## interface of gallium arsenide with GaAsP (P fraction 0.9375), coherently strained to (001)-oriented GaAs0.0625P0.9375
ML-HSE06+SOC results
remark: this method failed a lab check
VBO (GaAs relative to GaAs0.0625P0.9375): 0.66 eV

## trinickel silicide/gallium arsenide (110) interface
ML-r2SCAN meta-GGA results
interface energy: 1.25 J/m^2

## Pa3Zn3GaPd2Pt3 (Pnma, #62), (100) facet
ML-RPBE results
RPBE ΔE_ads(*H): -0.36 eV

## Ba2InOsO6 (Fm-3m, #225), (310) facet
ML-r2SCAN meta-GGA results
VBM depth below vacuum: 3.77 eV